Surrogate-model predictions

[ML-estimated r2SCAN+rVV10] Fm-3m Xe(110) on Pca21 HfO2(110): work of separation = 0.3 J/m²